Estimates, from a fitted model

ML-estimated Poissons ratio:
LuSbO$_{4}$, 0.30
Nb10V2Sb7, 0.29
B$_{3}$InS, 0.22
Lu$_{3}$SbFe$_{8}$, 0.27
Mo$_{4.8}$W$_{0.2}$Si$_{3}$, 0.28
AlAs3Sb4, 0.26
V$_{0.97}$W$_{0.03}$, 0.38
Ni$_{4}$Sb$_{8.4}$Sn$_{3.6}$, 0.28